Surrogate-model predictions for possibly hypothetical materials (not first-principles results).

We ran ML-r2SCAN+rVV10 on the 1L TiS₃/Zr(0001) interface and found that its work per unit area to rigidly separate the interface is 6.7 J/m². We ran ML-DFT (r2SCAN) on La₂Pd₃CoGe₄ (C222) and found that its predicted E_gap is 0.0 eV. When Ag2CdSiTe4 (I-42m) is calculated with ML-r2SCAN+rVV10, the direction-averaged phonon thermal conductivity of the isotopically pure crystal at room temperature from the Boltzmann transport equation with r2SCAN is 0.8 W/mK. We ran ML-r2SCAN+rVV10 on melt-quenched amorphous (HfO₂)₀.₅₁₃(SiO₂)₀.₂₃₆(SrO)₀.₂₂₆(La₂O₃)₀.₀₂₆ (remark: a learned potential made the glass) and found that its E_form is -3.5 eV atom⁻¹. We ran an ML model of a dielectric-dependent hybrid + spin-orbit coupling on a KₓAg₁₋ₓNbO₃ (x = 0.5)/PbTiO₃ heterostructure grown on KTaO₃(001) (remark: this method failed a lab check) and found that its electron barrier from the first layer into the second layer is 0.4 eV. We ran ML-hybrid DFT (HSE06) on Ba₂CaZnO₆ (Imma) and found that its formation energy from the elements is -1.9 eV atom⁻¹. We ran ML-hybrid DFT (HSE06) on MgAlBO₄ (P2₁) and found that its predicted E_gap is 6.6 eV. We ran ML-DFT (r2SCAN) on La₂Pt₁₆Pd (R3m) and found that its formation energy from the elements is -0.5 eV atom⁻¹.